Estimates for ideal, clean interfaces

1. Fm-3m Co2FeAl(111) on Pnma SnS(100): ML-predicted r²SCAN+rVV10 (remark: this method failed a lab check: work of separation) interfacial work of separation 1.8 J m-2
2. Zr₅Si₃(0001) grown on ZrTe₅(010): ML-predicted r²SCAN+rVV10 interfacial work of separation 2.11 J m-2
3. RuO₂(101) grown on SmSI(0001): ML-predicted r²SCAN+rVV10 (remark: this method failed a lab check: work of separation) interfacial work of separation 0.3 J m-2
4. P63/mmc Ti(10-11) on I-42d SiO2(100): ML-predicted r²SCAN+rVV10 (remark: this method failed a lab check: work of separation) interfacial work of separation 3.13 J m-2
5. MgH₂(100) grown on GeS(100): ML-predicted r²SCAN+rVV10 interfacial work of separation 0.27 J m-2
6. LaPd₃(110) grown on Ge₃N₄(10-10): ML-predicted r²SCAN+rVV10 (remark: this method failed a lab check: work of separation) interfacial work of separation 3.18 J m-2
7. Pm-3m PaIr3(100) on P-3m1 La2O2S(01-11): ML-predicted r²SCAN+rVV10 (remark: this method failed a lab check: work of separation) interfacial work of separation 1.88 J m-2
8. Al(111) on Y2SiO5(−111) (X2 oxyorthosilicate structure): ML-predicted r²SCAN+rVV10 (remark: this method failed a lab check: a work of adhesion's change between two substrates) interfacial work of separation 1.15 J m-2
9. Mg(10-10) grown on AlInN₂(010) [wurtzite (10-10)]: ML-predicted r²SCAN+rVV10 (remark: this method failed a lab check: work of separation) interfacial work of separation 2.48 J m-2
10. film of Mo(110) on NaF(001): ML-predicted r²SCAN+rVV10 (remark: this method failed a lab check: a work of adhesion's change between two substrates) interfacial work of separation 0.36 J m-2
11. P63/mmc Hf2S(0001) on P3121 AlPO4(0001): ML-predicted r²SCAN+rVV10 (remark: this method failed a lab check: work of separation) interfacial work of separation 2.24 J m-2
12. Cu₂GeSe₃(010) grown on GdScO₃(100): ML-predicted r²SCAN+rVV10 interfacial work of separation 1.14 J m-2
13. film of Ga(010) on Ti-terminated Ti₂AlN(0001): ML-predicted r²SCAN+rVV10 (remark: this method has passed no lab check, and failed one on pairs that react) interfacial work of separation 3.87 J m-2
14. TiO(201) grown on LaSF(001): ML-predicted r²SCAN+rVV10 (remark: this method failed a lab check: work of separation) interfacial work of separation 1.54 J m-2
15. Sc₂C(01-11) grown on RbCl(100): ML-predicted r²SCAN+rVV10 (remark: this method failed a lab check: work of separation) interfacial work of separation 0.39 J m-2
16. TiGa₃(001) grown on Nb₅Te₄(110): ML-predicted r²SCAN+rVV10 interfacial work of separation 1.54 J m-2